| crystal | space group | theory | hole mass [m_e] |
|---|---|---|---|
| monoclinic Cl5 Rb1 Sn1 Zn1 | C2/c | ML-r²SCAN+rVV10 | 1.0 |
| orthorhombic Ba1 In4 O7 | Cmcm | ML-r2SCAN meta-GGA | 2.4 |
| monoclinic Cd2 Mg1 S1 Se2 | Cc | ML-r2SCAN meta-GGA | 1.0 |
| C10H24N2O4 | C2/m | ML-r²SCAN+rVV10 | 8 |